Surrogate-model predictions

monoclinic HfO2, complex of Te occupying one O site and In occupying one Hf site at nearest-neighbour separation
functional: surrogate HSE06
remark: shallow levels aren't counted
distance of the +1/-1 level below the conduction band: 3.44 eV

SiC, interstitial P atoms [+5], 4H
functional: estimated HSE06
activation energy for migration: 2.96 eV